Estimated by a model fitted to DFT

We ran surrogate r²SCAN+rVV10 on the tetragonal CoSn2(110)/cubic TbMg(111) interface and found that its work per unit area to separate the interface into two free surfaces is 3.04 J m-2.
When the tetragonal Ca2ZnN2(001)/cubic InP(100) interface is calculated with surrogate r²SCAN+rVV10, the work per unit area to separate the interface into two free surfaces is 1.16 J m-2.
When the cubic TiW(110) [bcc (110)]/cubic ZnSe(110) interface is calculated with surrogate r²SCAN+rVV10 (remark: this method failed a lab check: work of separation), the work per unit area to separate the interface into two free surfaces is 2.25 J m-2.
We ran surrogate r²SCAN+rVV10 on the orthorhombic TiGe2(111)/rhombohedral NaTmS2(10-14) interface (remark: this method failed a lab check: work of separation) and found that its work per unit area to separate the interface into two free surfaces is 0.58 J m-2.
When the cubic Li3Sb(110)/orthorhombic InS(100) interface is calculated with surrogate r²SCAN+rVV10, the work per unit area to separate the interface into two free surfaces is 0.77 J m-2.
We ran surrogate r²SCAN+rVV10 on a film of Hf(0001) on TaSi2(0001) (C40 type) (remark: this method has passed no lab check, and failed one on pairs that react) and found that its reversible work per unit area to separate the interface into two free surfaces is 4.51 J m-2.
We ran surrogate r²SCAN+rVV10 on Im-3m Na(110) on Pbcm TlF(100) (remark: this method failed a lab check: work of separation) and found that its work per unit area to separate the interface into two free surfaces is 0.28 J m-2.
We ran surrogate r²SCAN+rVV10 on the hexagonal InN(10-10)/monoclinic Ca3WO6(001) interface and found that its work per unit area to separate the interface into two free surfaces is 1.42 J m-2.
We ran surrogate r²SCAN+rVV10 on the hexagonal YSi2(10-11)/orthorhombic Cr3C(011) interface and found that its work per unit area to separate the interface into two free surfaces is 3.46 J m-2.
When the cubic LaPt2(111)/cubic Al(100) interface is calculated with surrogate r²SCAN+rVV10, the work per unit area to separate the interface into two free surfaces is 2.83 J m-2.
We ran surrogate r²SCAN+rVV10 on Pnma TiSi(210) on Pm-3m CsPbF3(100) (remark: this method failed a lab check: work of separation) and found that its work per unit area to separate the interface into two free surfaces is 1.02 J m-2.
We ran surrogate r²SCAN+rVV10 on the cubic LaPb3(100)/tetragonal BaMoO4(001) interface (remark: this method failed a lab check: work of separation) and found that its work per unit area to separate the interface into two free surfaces is 0.74 J m-2.
We ran surrogate r²SCAN+rVV10 on the cubic LaTe(100)/cubic SrZrO3(100) interface (remark: this method failed a lab check: work of separation) and found that its work per unit area to separate the interface into two free surfaces is 0.95 J m-2.
We ran surrogate r²SCAN+rVV10 on the cubic NdZn(110)/orthorhombic Nb2C(100) interface and found that its work per unit area to separate the interface into two free surfaces is 2.97 J m-2.
We ran surrogate r²SCAN+rVV10 on the cubic AcH2(111)/rhombohedral Sb2Te2Se(0001) interface (remark: this method failed a lab check: work of separation) and found that its work per unit area to separate the interface into two free surfaces is 1.12 J m-2.
When the cubic TbZn(111)/cubic HfC(100) interface is calculated with surrogate r²SCAN+rVV10, the work per unit area to separate the interface into two free surfaces is 2.19 J m-2.